Within ML-r2SCAN+rVV10, Bi(0001) on LiTaO3(10−10) (lithium niobate structure) (remark: this method failed a lab check) is found to have an interfacial cleavage energy of 0.30 J m-2.